Sn₄Ga in Imma, (107) surface plane
functional: ML-r²SCAN
workfunction: 4.28 eV

As2P9 in C2/c, neutral As vacancy, As-rich
functional: ML-r²SCAN
formation energy E_f: 1.65 eV

Al₈GeO₁₄ in C2/m, (101) surface plane
functional: an ML model of the study of adsorption in HSE06 (starting from r2SCAN's structures)
CO adsorption energy (HSE06): -0.74 eV

MoTeO₆ in P1̄, (010) surface plane
functional: ML-r²SCAN
ionization potential (IP): 8.41 eV